PaS (No. 194) by ML-r²SCAN → interband imaginary permittivity ε″ at 5 eV 6.22